Estimated by a model fitted to DFT

* film of Ga2O3(100) [C2/m] on CoO(100) [Fm-3m]: ML-estimated r²SCAN+rVV10 work of separation 2.2 J m⁻²
* film of MgB2(10-11) [P6/mmm] on NaCl(110) [Fm-3m]: ML-estimated r²SCAN+rVV10 (remark: this method failed a lab check: work of separation) work of separation 0.5 J m⁻²
* Pm-3m HoHg(100) on Fd-3m Y2Ti2O7(100): ML-estimated r²SCAN+rVV10 (remark: this method failed a lab check: work of separation) work of separation 2.5 J m⁻²
* film of In(110) [I4/mmm] on SrGd2O4(001) [Pnma]: ML-estimated r²SCAN+rVV10 (remark: this method failed a lab check: work of separation) work of separation 0.8 J m⁻²
* Fm-3m SrF2(110) on Fm-3m RbI(110): ML-estimated r²SCAN+rVV10 work of separation 0.4 J m⁻²
* film of Sc2C(10-10) [P-3m1] on Nb3Pt(110) [Pm-3n]: ML-estimated r²SCAN+rVV10 work of separation 3.5 J m⁻²
* film of SnS2(0001) [P-3m1] on RuSb2(110) [Pnnm]: ML-estimated r²SCAN+rVV10 work of separation 0.3 J m⁻²
* film of KErTe2(10-11) [R-3m] on KN3(112) [I4/mcm]: ML-estimated r²SCAN+rVV10 work of separation 0.3 J m⁻²
* film of Ti3Ge(101) [I-4] on Ta3N5(001) [Cmcm]: ML-estimated r²SCAN+rVV10 (remark: this method failed a lab check: work of separation) work of separation 3.4 J m⁻²
* film of MgAs4(101) [P41212] on La2Si2O7(001) [P21/c]: ML-estimated r²SCAN+rVV10 work of separation 1 J m⁻²
* film of TaMoN(001) [P4/nmm] on TeO2(101) [P41212]: ML-estimated r²SCAN+rVV10 (remark: this method failed a lab check: work of separation) work of separation 1.5 J m⁻²
* film of MgI2(0001) [P-3m1] on SrCuAs(11-20) [P63/mmc]: ML-estimated r²SCAN+rVV10 work of separation 0.3 J m⁻²
* film of NdTe(100) [Fm-3m] on Nb3Al2C(100) [P4132]: ML-estimated r²SCAN+rVV10 work of separation 1.8 J m⁻²
* Fm-3m Au(111) on P21/m In6S7(100): ML-estimated r²SCAN+rVV10 (remark: this method failed a lab check: work of separation) work of separation 1.1 J m⁻²
* film of Ca(100) [Fm-3m] on Al(111) [Fm-3m]: ML-estimated r²SCAN+rVV10 work of separation 1.5 J m⁻²
* film of CaCrO4(101) [I41/amd] on Ba2ZrO4(001) [I4/mmm]: ML-estimated r²SCAN+rVV10 work of separation 0.7 J m⁻²
* W(110) deposited on Y-ended YB2(11−21): ML-estimated r²SCAN+rVV10 (remark: this method has passed no lab check, and failed one on pairs that react) work of separation 2.4 J m⁻²
* Pm-3m SrMg(111) on Pm-3m FeNi3(111): ML-estimated r²SCAN+rVV10 work of separation 2.6 J m⁻²
* P4/mcc TaTe4(110) on I4/mmm Sr4P2O(001): ML-estimated r²SCAN+rVV10 (remark: this method failed a lab check: work of separation) work of separation 0.8 J m⁻²
* CuAu(101) deposited on V-ended SrVO3(001): ML-estimated r²SCAN+rVV10 (remark: this method has passed no lab check, and failed one on pairs that react) work of separation 1.2 J m⁻²
* Al(001) deposited on Sr-ended SrHfO3(010): ML-estimated r²SCAN+rVV10 (remark: this method failed a lab check: a work of adhesion's change between two substrates) work of separation 1 J m⁻²
* film of CoGe(110) [C2/m] on MoO2(001) [P42/mnm]: ML-estimated r²SCAN+rVV10 work of separation 1.8 J m⁻²
* film of ScB2(10-11) [P6/mmm] on AuSn4(010) [Ccce]: ML-estimated r²SCAN+rVV10 work of separation 1.8 J m⁻²
* film of Ti2N(110) [P42/mnm] on Ta2AlC(0001) [P63/mmc]: ML-estimated r²SCAN+rVV10 work of separation 4.2 J m⁻²
* Ga(010) deposited on ZnWO4(010): ML-estimated r²SCAN+rVV10 (remark: this method failed a lab check: a work of adhesion's change between two substrates) work of separation 0.5 J m⁻²
* film of Pd2Ge(10-10) [P-62m] on LaRh2(100) [Fd-3m]: ML-estimated r²SCAN+rVV10 work of separation 3.2 J m⁻²
* film of Zr2Si(101) [I4/mcm] on Ga(111) [Cmce]: ML-estimated r²SCAN+rVV10 work of separation 3.1 J m⁻²
* I4/mcm CoSn2(100) on Pm-3m LaZn(110): ML-estimated r²SCAN+rVV10 work of separation 1.9 J m⁻²
* film of BaTiO3(110) [P4mm] on InGaP2(001) [P-4m2] [zincblende (100)]: ML-estimated r²SCAN+rVV10 work of separation 1.1 J m⁻²
* Cmc21 BaZnF4(010) on Fd-3m Ge(100): ML-estimated r²SCAN+rVV10 work of separation 0.3 J m⁻²
* Fm-3m Cu(100) on I4/m Nb5Se4(110): ML-estimated r²SCAN+rVV10 work of separation 1.7 J m⁻²
* Pnnm CuSe2(010) on P-3c1 Mg4Nb2O9(0001): ML-estimated r²SCAN+rVV10 (remark: this method failed a lab check: work of separation) work of separation 0.5 J m⁻²